Machine-learning estimates for possibly hypothetical materials

Calculations on Li3Mn3Ir2 (space group Cm) with ML-DFT (r2SCAN) yield a mean atomic volume of 13.5 Å^3/atom.